Estimates, from a fitted model

For each compound: ML-estimated band gap E_g [electronvolts]; ML-estimated average atomic volume [Å³]; ML-estimated enthalpy of formation [eV/atom]
CdRbSbSe$_{3}$ (Cmcm) = 1.75 30.8 -0.71
CaMnSi<sub>2</sub>O<sub>5.75</sub>S<sub>0.25</sub> = 4.89 12.10 -3.01
NdMgAsO = 1.99 19.19 -2.24
GaSiGe = 0.79 20.1 -0.02
Ca0.8Pb0.2Te0.45Se0.35S0.2 = 1.81 28.5 -1.68
Y2MgO4 = 5.87 13.37 -3.66
HgSnAg$_{2}$O$_{4}$ = 1.79 15.34 -0.84
ordered FeBr<sub>0.25</sub>Cl<sub>0.75</sub>S (P4/nmm) = 1.58 20.9 -0.76
V<sub>3</sub>Bi(NiO<sub>4</sub>)<sub>3</sub> = 1.96 11.84 -1.91
Mg<sub>3</sub>Tl<sub>2</sub>Se<sub>2</sub> = 1.01 25.0 -0.74
Zn0.88Cd0.12WO4 = 3.72 11.42 -2.10
ordered Cs<sub>0.5</sub>Rb<sub>0.5</sub>TaSe<sub>4</sub> = 1.54 31.0 -0.89
K<sub>7</sub>Sb<sub>3</sub>Hg<sub>3</sub>Ge<sub>3</sub>O<sub>17</sub> = 3.21 17.22 -1.62
KLaSe<sub>0.4</sub>S<sub>1.6</sub> = 3.50 29.4 -2.15
Y<sub>4</sub>Te<sub>3</sub>Se<sub>4</sub> = 1.05 28.4 -1.78
TlO3 = 2.25 13.35 -0.38
H1.95Mo0.05 = 9.97 11.19 0.10
AgN5SrO9 = 2.87 13.37 -0.60
Ni4B6O13 (I-43m) = 4.21 8.64 -2.23
Ga1.4Sb0.6Se0.06 = 0.64 23.6 -0.12
FeSb<sub>2</sub>Te<sub>0.8</sub>S<sub>0.2</sub> = 0.31 23.2 -0.20
BaTbAgTe<sub>3</sub> (Cmcm) = 1.43 31.8 -1.41
Al<sub>2</sub>GeO<sub>4</sub>(OAg)<sub>2</sub> = 3.39 13.46 -2.12
KAsBaS4 = 2.93 28.0 -1.21